Gd2RhFeO6 (space group P21/c) by ML-DFT-HSE06 (remark: without LO-TO splitting) => ω_max(Γ) 654 1/cm
BaRhSbSe6 (space group P1) by ML-DFT-r2SCAN (remark: without LO-TO splitting) => ω_max(Γ) 274 1/cm
Pd₇PtTi₁₆ (space group P3m1) by ML-DFT-r2SCAN (remark: without LO-TO splitting) => ω_max(Γ) 322 1/cm
AgGa₃Se₈Zn₃ (space group P1̄) by ML-r2SCAN+rVV10 (remark: without LO-TO splitting) => ω_max(Γ) 267 1/cm